Estimated by a model fitted to DFT

c-In2O3, Y on the In sublattice paired with an extra Co atom between lattice sites at nearest-neighbour distance | ML-predicted HSE06 | energy released by the reaction Y_In(0) + Co_i(+1) → Y_In–Co_i(+1) 0.07 eV
β-Si3N4, Te interstitial in the +1 charge state | ML-estimated HSE06 | migration enthalpy 0.32 eV
cubic Y2O3, Nb-on-Y substitution as a nearest neighbour of one P atom in place of a host Y atom | estimated HSE06 | association energy for Nb_Y(+1) + P_Y(0) → Nb_Y–P_Y(+1) 0.83 eV
β-Ga2O3 (space group C2/m), P on O's site next to a vacancy of O | ML-predicted HSE06 | binding energy of the complex formed via P_O(-1) + v_O(0) → P_O–v_O(-1) 0.41 eV
baddeleyite-type HfO2, Li replacing a Hf atom paired with a Cu_i interstitial | ML-estimated HSE06 (remark: shallow levels aren't counted) | ε(0/-1) referenced to the valence band edge 1.56 eV
BAs, +2 state of Ni on the B site paired with a B vacancy, zinc-blende | ML-estimated r2SCAN | migration barrier 3.71 eV
4H-SiC, nearest-neighbor pair of a F atom occupying a C site and substitutional Be on the C sublattice | estimated HSE06 (remark: shallow levels aren't counted) | 0/-1 thermodynamic level (from VBM) 1.84 eV
tungstenite (WS2) (space group P63/mmc), Ti_W-Cl_i complex | surrogate HSE06 | binding energy (positive if they attract) (Ti_W(-1) + Cl_i(+1) → Ti_W–Cl_i(0)) 1.28 eV
hexagonal BN, single N interstitial adjacent to a vacancy left by a missing B atom | surrogate HSE06 (remark: shallow levels aren't counted) | 0/-1 transition level relative to the CBM (downward) 3.28 eV
wurtzite GaN, C on Ga's site next to interstitial Li | surrogate HSE06 (remark: shallow levels aren't counted) | E(+2/+1) − E_VBM 2.86 eV
α-Al2O3 (space group R-3c), Cl replacing an O atom paired with substitutional Li on the Al sublattice | ML-predicted HSE06 | binding energy for Cl_O(+1) + Li_Al(-1) → Cl_O–Li_Al(0) 1.65 eV
α-quartz SiO2 (space group P3221), Cu_Si-F_O complex | surrogate HSE06 | stabilization energy of the pair in Cu_Si(-3) + F_O(+1) → Cu_Si–F_O(-2) 4.89 eV